ML-r²SCAN with HSE06 band edges predicts that La on Sr's site in SrWO4 [I41/a] (remark: further charges may be stable) has a transition level ε(1+/0) measured from the VBM of 4.86 eV.
ML-r²SCAN+rVV10 predicts that double-layer YbHCl (remark: this method failed a lab check) has a work of adhesion of 0.343 J/m2.
ML-r2SCAN predicts that the (11-20) face of Sc-Co-In compound Sc₃Co₄In [R-3m, No. 166] has a vacuum work function of 4.06 eV.
ML-r²SCAN+rVV10 predicts that the Mo₂C(110) (ζ-Fe2N structure)/Cd(0001) interface (remark: this method failed a lab check) has an interfacial work of separation of 2.43 J/m2.
an ML model of a learned potential predicts that amorphous 33.3Al₂O₃–61.1SiO₂–5.6Ta₂O₅ (mol%) has a mass per unit volume of 2.93 g/cm3.
ML-r2SCAN predicts that the (0001) face of TiSi₃ (titanium silicide) [R-3m, No. 166] has an Ead of O using r²SCAN of -0.85 eV.
ML-r2SCAN gives Cu2GeS3 [P31m] a ħω_p of 1.16 eV.
ML-r²SCAN+U and HSE06 gives MnIn(BF₄)₂ [P-3m1, No. 164] an optical permittivity ε_opt of 2.32.
ML-r2SCAN gives the Pt₃In/Ge(001) contact an interfacial energy of -0.21 J/m2.
ML-r2SCAN gives a-ZrO₂ with a crystalline MoNbN₂ overlayer, with 2 interfacial O atoms per nm² (remark: a learned potential made the glass; this method failed a lab check) a gate electrode EWF of 4.31 eV.
ML-r²SCAN+U predicts that the (11-20) face of Ba₂Tc₃O₈ (barium technetium oxide) [P6₃mc, No. 186] has an ionisation energy of 4.12 eV.
ML-r2SCAN gives amorphous 40.5Y₂O₃–32.4Al₂O₃–19.8SiO₂–7.2Sc₂O₃ (mol%) (remark: a learned potential made the glass) a formation energy of -3.45 eV per atom.
ML-r²SCAN, quasi-harmonic to first order predicts that MAX-phase V₂GaC has a mean linear thermal expansion coefficient at 300 K from r2SCAN of 7.5 10⁻⁶/K.
ML-r2SCAN predicts that Zr₃₃Ti₁₉Ni₄₈ metallic glass (remark: a learned potential made the glass) has a density (d) of 7.15 g/cm3.
ML-r2SCAN predicts that Mo at infinite dilution in Pt [Fm-3m, No. 225] has a ΔH_sol (elemental solute reference) of -1.81 eV.
ML-r2SCAN gives Mn₂Te₂Ir₂AlB₂ [C2, No. 5] a formation energy per atom of -0.31 eV per atom.